Neural-network predictions for real and hypothetical materials:

| crystal | space group | method | result |
|---|---|---|---|
| LaGa3O6 | Cmc21 | ML-r2SCAN+rVV10 | estimated band gap E_g 3.51 eV |
| CaMgSe2 | R-3m | ML-r2SCAN+rVV10 | K_0 60 GPa |